Calculated results with some random noise added

approximate r2SCAN gives Cl in interstitial configuration with charge -1 in WSe2 (bulk 2H) (remark: r2SCAN's barrier changed by -0.29 eV from the smaller supercell to the larger, so it may not be converged in the cell's size) a migration enthalpy (within the (0 0 1) plane) of 1.5 eV.
approximate r2SCAN predicts that interstitial Hf atoms [+4] in CaF2 (fluorite-type) (remark: 3 of the search's elastic bands or relaxations gave no result, which could hide a lower path; In r2SCAN a form with the displaced host atom further from the guest, or the host further rearranged, lies up to 0.7 eV below the lowest compact form; The r2SCAN search in 324 sites also met a path whose top is at only about 2.3 eV) has a migration barrier (in all three dimensions) of 2.62 eV.